Throughout this document, values are a machine-learned model's estimates of what the named functional would produce, not calculations or measurements. Some random noise has been added.

This section concerns the Hf-on-Ge substitution and the Cr interstitial on neighbouring sites in SiGe (F-43m), whose pair binding strength (energy by which the neutral pair lies below its separate neutral constituents) in ML-HSE06 is 1.01 eV.
Density functional theory with ML-HSE06 puts the binding energy (neutral pair relative to its separate neutral parts, positive if bound) for substitutional W directly beside a single Ni atom replacing Ge in germanium at about 0.87 eV.
The ML-HSE06 functional places the total complex binding energy (summed formation energies of the neutral constituents minus that of the neutral cluster) for a vacancy decorated with two P and one Te on adjacent substitutional sites in germanium at 5.4 eV.
ML-HSE06 pair dissociation energy (energy needed to split the neutral pair into isolated neutral defects) for substitutional Y on the Ge site immediately neighbouring an extra vanadium atom between lattice sites in SiGe, ordered as zinc blende (the real alloy is random): 2.0 eV.
The short answer is that the ML-HSE06 binding energy (drop in energy from two distant neutral defects to one neutral pair) for a pair of adjacent defects in Ge comprising one Sb atom in place of a host Ge atom and an extra Mn atom between lattice sites is 0.41 eV.
The ML-HSE06 prediction for the pair binding energy (energy of the isolated neutral defects minus that of the neutral pair) of germanium containing a single Zn atom replacing Ge and the Nb interstitial as nearest neighbours is 1.5 eV.
The value we adopt for the ML-HSE06 overall cluster binding energy (all species neutral, positive when more stable than the fully separated parts) of a monovacancy with two As substituted in its first shell in Si is 3.35 eV.
Property: interstitial detachment energy (cost of moving the added interstitial far from the cluster, all species neutral); system: the Nb interstitial trapped by a complex of one vacancy and three Be on adjoining lattice sites in germanium; ML-HSE06 value: 1.52 eV.
This section concerns Cd occupying one Si site paired with substitutional Re at nearest-neighbour distance in Si, whose neutral-pair binding energy (positive when the pair is more stable than its separate neutral parts) in ML-HSE06 is about 0.4 eV.
For Au substituting for Si directly beside a substitutional Ag atom in silicon, the defect binding energy (pair and separate parts all uncharged, positive means bound) at the ML-HSE06 level of theory is about 0.8 eV.
For a system consisting of the Zn3V cluster in germanium after capturing interstitial W, the ML-HSE06 incremental binding energy (separate cluster and interstitial minus the combined complex, all neutral) is about 2.28 eV.
Going by ML-HSE06, the neutral complex binding energy for the nearest-neighbour configuration of the H interstitial and a single Zn atom replacing Ge in germanium should be 1.6 eV.
Going by ML-HSE06, the pair binding strength (energy by which the neutral pair lies below its separate neutral constituents) for silicon containing a single Cl interstitial and a substitutional Cl atom as nearest neighbours should be about 2.9 eV.
Density functional theory with ML-HSE06 puts the incremental interstitial binding energy for the Bi3V complex in silicon after capturing interstitial Na (remark: all defects neutral) at about 1.0 eV.
